Surrogate-model predictions

According to ML-HSE06, N on Si's site next to Sn on Si's site in 4H-SiC has a binding energy (positive if they attract) (between neutral defects) of 0.31 eV.
At the estimated HSE06 level, interstitial Cu next to interstitial F in monoclinic HfO2 shows a binding energy (positive if they attract) (Cu_i(+2) + F_i(0) → Cu_i–F_i(+2)) of 0.57 eV.